| Crystal | Space group | System | Theory | Remark | Result |
|---|---|---|---|---|---|
| Mg2In5Ge5N13 | P21 | - | ML-DD-RSH-CAM with spin-orbit coupling | - | estimated energy gap 2.76 eV |
| AgNbO3–KxAg1−xNbO3 (x = 0.5) heterointerface, strained to NaSbO3 (001) | - | - | an ML model of a dielectric-dependent hybrid + spin-orbit coupling | this method failed a lab check | conduction band offset ΔEc (positive if lower in the first layer) 0.00 eV |
| Li2La2Ta3S10 | I4/mmm | (001) surface | ML-r²SCAN | - | surface energy γ 0.29 J/m^2 |
| Tl impurity in Ti at T = 400 K | - | - | ML-r²SCAN | - | grain boundary segregation free energy -0.35 eV |
| orthorhombic TiFeNiRh | Pmmm | - | ML-r²SCAN | - | modulus of rigidity (G) 88 GPa |
| rhombohedral Ag2HfO3 | R3 | - | ML-r²SCAN | - | modulus of rigidity (G) 24.6 GPa |
| Al0.125Ga0.875As0.8125P0.1875–In0.0625Ga0.9375As0.8125P0.1875 heterointerface, strained to GaAs (001) | - | - | ML-HSE06 + spin-orbit coupling | this method failed a lab check | valence band offset ΔEv (positive if lower in the second layer) -0.07 eV |
| P63/mmc BN(0001) on I-42d CdSiAs2(110) | - | - | ML-r²SCAN+rVV10 | this method failed a lab check | ideal work of separation (W_sep) 0.27 J/m^2 |
| K2CeCu2N4 | C2/m | - | ML-r²SCAN | - | formation energy from the elements -0.36 eV per atom |
| a-Sn0.54Te0.23B0.16Ga0.07O1.885 | - | - | ML-r²SCAN | a learned potential made the glass | static relative permittivity 13.6 |
| a-Ag0.09Ge0.17Se0.55S0.19 | - | - | ML-r²SCAN with HSE06's shift | a learned potential made the glass; this method failed a lab check | estimated Tauc gap energy ET 1.35 eV |
| CoAl(110)/Ta3N5(110) interface | - | - | ML-r²SCAN+rVV10 with HSE06 band edges | - | n-SBH 0.39 eV |
| TiAl(101) on NiGe(011) (MnP structure) | - | - | ML-r²SCAN+rVV10 | this method failed a lab check | separation work 2.87 J/m^2 |
| La2BeBi | C2/m | - | ML-r²SCAN | - | bulk modulus 42.8 GPa |
| Rb2PdP2 | Cmcm | - | ML-r²SCAN+rVV10 | - | estimated energy gap 1.14 eV |
| monoclinic BaSn2O3 | C2/c | potassium substituting for barium (KBa), under the most favorable growth conditions for the defect | ML-r²SCAN with HSE06 band edges | further charges may be stable | defect formation energy at mid-gap -0.14 eV |
| rhombohedral Bi6SO12 | R-3 | - | ML-r²SCAN | without LO-TO splitting | ω_max(Γ) 819 cm^-1 |
| amorphous SiO2–HfO2 dielectric stack incorporating a layer of Ag–Po–O with cation fractions of 75% Ag and 25% Po | - | - | ML-r²SCAN | a learned potential made the glass; this method failed a lab check; the HfO2 is largely crystalline | shift in threshold voltage -0.921 V |
| tetragonal ScGa2S4 | P4/nnc | - | ML-r²SCAN | - | average LTC at 300 K excluding isotope scattering, from r2SCAN Boltzmann transport calculations 3.7 W/(m·K) |
| P6/mmm TaB2(0001) on I-42d CuBS2(110) | - | - | ML-r²SCAN+rVV10 with HSE06 band edges | this method failed a lab check | n-SBH 1.22 eV |
| Be6NbFe3Mo7Rh6 | Cm | - | ML-r²SCAN | - | estimated energy gap 0.00 eV |
| a-Al0.12Sb0.25Te0.35Se0.28 | - | - | ML-r²SCAN+D3 | a learned potential made the glass | energy of formation -0.24 eV per atom |
| I4/mmm Sr2TiO4(001) on P-4m2 InAlP2(100) [zincblende (110)] | - | - | ML-r²SCAN+rVV10 | this method failed a lab check | ideal work of separation (W_sep) 1.04 J/m^2 |
| triclinic C24H24O2S6 | P-1 | - | ML-r²SCAN | - | static εr 4.28 |